Surrogate-model predictions

L12 ScRh<sub>3</sub>(110)/cubic potassium oxide (110) by ML-r2SCAN+rVV10 (remark: this method failed a lab check: work of separation) => ideal work of separation (W<sub>sep</sub>) 1.34 J m⁻²
P4/nmm AgLaOS(102) on Fm-3m CsH(100) by ML-r2SCAN+rVV10 => ideal work of separation (W<sub>sep</sub>) 0.58 J m⁻²
tetragonal Pt<sub>3</sub>Ge(112)/tetragonal copper indium sulfide (110) by ML-r2SCAN+rVV10 (remark: this method failed a lab check: work of separation) => ideal work of separation (W<sub>sep</sub>) 1.52 J m⁻²
P42/mnm CrO2(100) on Fm-3m Rh(110) by ML-r2SCAN+rVV10 => ideal work of separation (W<sub>sep</sub>) 2.21 J m⁻²